Properties predicted by machine learning for real and hypothetical materials

With ML-r2SCAN+rVV10, we obtain for the Ti-Ta-Sn compound TiTa2Sn6 (space group C2/m) a visible light transmittance of a 10 nm film of 16.2 %. Calculations on the Sr-Y-Zn compound SrYZn2 (space group P4/mmm) with ML-r²SCAN yield a visible light transmittance of a 10 nm film of 31.5 %. With ML-r²SCAN, we obtain for the Ti-Rh-Sr compound Ti4Rh7Sr6 (space group Im-3m) a visible light transmittance of a 10 nm film of 27.8 %. With ML-r2SCAN+rVV10, we obtain for the sodium strontium calcium nitride Na12Sr4Ca2N3 (space group C2/m) a visible light transmittance of a 10 nm film of 74.8 %. With ML-r²SCAN, we obtain for Zr4In8IrPt8Au (space group Pma2) a visible light transmittance of a 10 nm film of 21.6 %. With ML-r²SCAN, we obtain for Zr2CoLa3 (space group P63/mmc) a visible light transmittance of a 10 nm film of 18.3 %. Calculations on TiVSi2Rh2 (space group P6/mmm) with ML-r²SCAN yield a visible light transmittance of a 10 nm film of 19.9 %. With ML-r²SCAN, we obtain for the Ca-Zr-Pt-In compound CaZrPt2In4 (space group C2) a visible light transmittance of a 10 nm film of 21.1 %. With ML-r²SCAN, we obtain for the Sc-Ti-Zn compound ScTi5Zn6 (space group Immm) a visible light transmittance of a 10 nm film of 22.6 %. Calculations on Ag12Fe12Hf2LaBa3 (space group R-3m) with ML-r²SCAN yield a visible light transmittance of a 10 nm film of 28.6 %. With ML-r²SCAN, we obtain for the yttrium copper silicide YCu5Si7 (space group Imm2) a visible light transmittance of a 10 nm film of 15.8 %. Calculations on Sc6Ge3Se2O (space group R-3m) with ML-r²SCAN yield a visible light transmittance of a 10 nm film of 33.5 %. Calculations on Ca2TeHf7 (space group P4mm) with ML-r²SCAN yield a visible light transmittance of a 10 nm film of 29.9 %. Calculations on Rh4Zr2Si2B (space group I4/mmm) with ML-r²SCAN yield a visible light transmittance of a 10 nm film of 21.0 %. Calculations on Sn6Zr3AsSe8S2 (space group I4/mmm) with ML-r2SCAN+rVV10 yield a visible light transmittance of a 10 nm film of 21.1 %. With ML-r²SCAN, we obtain for NbRhCu (space group P-3m1) a visible light transmittance of a 10 nm film of 17.3 %. Calculations on the Zr-Pd-In compound Zr2Pd4In3 (space group P-3m1) with ML-r²SCAN yield a visible light transmittance of a 10 nm film of 28.3 %. With ML-r²SCAN, we obtain for the Hf-Ti-Ru compound HfTiRu (space group Imma) a visible light transmittance of a 10 nm film of 15.4 %. With ML-r2SCAN+rVV10, we obtain for the cerium arsenide Ce4As3 (space group I-43d) a visible light transmittance of a 10 nm film of 43.8 %. Calculations on Zr3TaRu4 (space group Pmmm) with ML-r²SCAN yield a visible light transmittance of a 10 nm film of 19.4 %. Calculations on the hafnium scandium nickel arsenide HfSc2Ni4As6 (space group P-3m1) with ML-r2SCAN+rVV10 yield a visible light transmittance of a 10 nm film of 26.6 %. With ML-r²SCAN, we obtain for the Hf-Al-Ag-Pd compound HfAl3AgPd2 (space group Pmma) a visible light transmittance of a 10 nm film of 23.5 %. Calculations on NaSr2Ga3 (space group Fmmm) with ML-r²SCAN yield a visible light transmittance of a 10 nm film of 38.6 %. Calculations on the cobalt aluminum antimonide CoAlSb (space group I4mm) with ML-r²SCAN yield a visible light transmittance of a 10 nm film of 23.3 %. With ML-r²SCAN, we obtain for the Pd-Rh-Al compound Pd6Rh5Al (space group Cmmm) a visible light transmittance of a 10 nm film of 17.3 %. With ML-r²SCAN, we obtain for cubic dititanium carbide a visible light transmittance of a 10 nm film of 32.6 %. With ML-r²SCAN, we obtain for the Sc-Nb-Mn compound ScNb2Mn (space group I4/mmm) a visible light transmittance of a 10 nm film of 19.3 %. With ML-r²SCAN, we obtain for the Mo-Ga-Al compound Mo4Ga3Al17 (space group P321) a visible light transmittance of a 10 nm film of 14.9 %. Calculations on ScRhPdZn (space group F-43m) with ML-r²SCAN yield a visible light transmittance of a 10 nm film of 33.3 %. Calculations on Al3Au2Rh (space group C2/c) with ML-r²SCAN yield a visible light transmittance of a 10 nm film of 25.0 %. Calculations on Ca3Pt3Ga8 (space group P63/mmc) with ML-r²SCAN yield a visible light transmittance of a 10 nm film of 20.0 %. Calculations on Ir5AgPb3 (space group P63/mcm) with ML-r²SCAN yield a visible light transmittance of a 10 nm film of 21.8 %.